# Learned estimates of DFT results for real and hypothetical materials

Calculations on the (100) surface of Ni2Pt3 [P-1] with ML-RPBE yield a hydrogen adsorption energy calculated with the RPBE functional of -0.32 eV.